TiN(001)/MgSiN2(010) (β-NaFeO2 structure) stack / ML-r2SCAN+rVV10 with HSE06 band edges / electron barrier: 2.52 eV